Surrogate-model predictions for materials that may not exist (not calculations):

* monoclinic IrRh4Zr (space group C2/m): ML-r²SCAN, quasi-harmonic to first order r2SCAN-calculated average linear thermal expansivity at T = 300 K 7.8 ×10⁻⁶ K⁻¹
* ScPdLiIn (space group F-43m), Pd and Li on each other's sites, charge: 0: ML-DFT (r2SCAN) energy required to interchange two atoms on nearby lattice sites 0.76 eV
* wolfram, single barium impurity atom: ML-DFT (r2SCAN) solution energy referenced to the solute's elemental chemical potential 7.27 eV
* amorphous Si61B25P14 oxide: ML-r²SCAN+rVV10 (remark: a learned potential made the glass) E_form -2.76 eV per atom
* trigonal CF2Sc2 (space group P-3m1), boron substituting for carbon (B_C), under the most favorable growth conditions for the defect: ML-r²SCAN+rVV10 with HSE06 band edges (remark: further charges may be stable) defect formation enthalpy with the Fermi energy at midgap 1.49 eV
* tetragonal Ge2ScTc4 (space group P42/mnm), Ge/Sc site exchange, charge: 0: ML-DFT (r2SCAN) energy required to interchange two atoms on nearby lattice sites 2.35 eV
* tetragonal Ag2SiTe4 (space group I-42m): ML-r²SCAN+rVV10 plasma energy 2.84 eV
* SrMg2As2(10-11)/K3As(10-10) heterointerface: ML-r²SCAN+rVV10 with HSE06 band edges hole barrier from SrMg2As2 into K3As -0.34 eV
* orthorhombic BaHgSe2 (space group Pca21), (010) surface: ML-r²SCAN+rVV10 E_vac − E_VBM 5.97 eV
* orthorhombic CrO5Ti (space group Pnma): ML-hybrid DFT (HSE06) estimated band gap Eg 2.79 eV
* Ni(111) deposited on Ti-terminated Ti3SiC2(0001): ML-r²SCAN+rVV10 (remark: this method failed a lab check) work of interfacial separation per unit area 5.30 J/m2
* orthorhombic Ni3O10Sr4 (space group Cmce): ML-DFT (r2SCAN) estimated band gap Eg 0.97 eV
* amorphous Ge–Te–S (57 at.% Ge, 18 at.% Te and 25 at.% S): ML-DFT (r2SCAN) (remark: a learned potential made the glass) static k value 24.4
* monoclinic Be6Ge3Hg4N20Si7 (space group Pc): ML-hybrid DFT (HSE06) estimated band gap Eg 3.44 eV
* monoclinic BeCa2Ge2Li4N6 (space group C2/m), (11-1) surface, from the bulk band edges: ML-DFT (r2SCAN) E_vac − E_VBM 3.88 eV
* amorphous SiO2/HfO2 with a mixed-oxide dipole layer (50% Ba, 50% Gd): ML-DFT (r2SCAN) (remark: a learned potential made the glass; this method failed a lab check; the HfO2 is largely crystalline) threshold voltage shift -0.970 V
* LuAl4C3N (space group P-1): ML-DFT (r2SCAN) E_form -0.66 eV per atom
* hexagonal N7Si4SrY (space group P63mc), (11-20) surface, from the bulk band edges: ML-DFT (r2SCAN) E_vac − E_VBM 5.98 eV
* cubic Mo9N7Ni3Pd (space group P-43m), (100) surface: ML-DFT (r2SCAN) E_vac − EF 4.32 eV
* N impurity in Al at T = 400 K: ML-DFT (r2SCAN) grain boundary segregation free energy -0.41 eV
* RbTi2Ag3Pt3Au3 (space group P6/mmm): ML-DFT (r2SCAN) estimated band gap Eg 0.00 eV
* amorphous Ta0.7Zr0.3O2.35 on 4H-SiC: ML-r²SCAN with hybrid band edges (remark: a learned potential made the glass; this method failed a lab check) electron barrier from 4H-SiC into Ta0.7Zr0.3O2.35 0.34 eV
* Rb6W2O9 (space group I4/m): ML-DFT (r2SCAN) static εr 6.26
* Cs2ZnBr3Cl (space group P21/m): ML-r²SCAN+rVV10 CBM effective mass 0.40 m₀
* tetragonal AuBa3O4 (space group I4/mmm), (301) surface: ML-r²SCAN+rVV10 E_vac − E_VBM 2.84 eV
* tetragonal Bi2Mn6S3 (space group P4/mbm): ML-r²SCAN+rVV10 E_form -0.52 eV per atom
* amorphous Sn77Zn14Mg9 oxide: ML-r²SCAN+rVV10 (remark: a learned potential made the glass) density ρ 6.29 g/cm^3
* amorphous Nb–Te–Se (8 at.% Nb, 33 at.% Te and 59 at.% Se): ML-r²SCAN+rVV10 (remark: a learned potential made the glass) density ρ 4.92 g/cm^3
* interface of NaSb0.25Ta0.75O3 with CaSnO3, strained to LaScO3 (001): an ML model of a dielectric-dependent hybrid + spin-orbit coupling (remark: this method failed a lab check) hole barrier from NaTa0.75Sb0.25O3 into CaSnO3 0.46 eV
* orthorhombic disodium ditungstate (space group Cmce): ML-hybrid DFT (HSE06) high-frequency dielectric constant 2.99
* BeSnN2 (space group P3m1), Nb on Be's site: an ML model of the study of a defect (r²SCAN, against HSE06's band edges) (remark: further charges may be stable) E_form (mid-gap Fermi level, growth conditions favoring the defect) 2.40 eV
* amorphous silicon lanthanum boron magnesium oxide (La/(Si+La+B+Mg) = 0.15, B/(Si+La+B+Mg) = 0.04, Mg/(Si+La+B+Mg) = 0.04): ML-r²SCAN+rVV10 (remark: a learned potential made the glass) modulus of elasticity in tension 64 GPa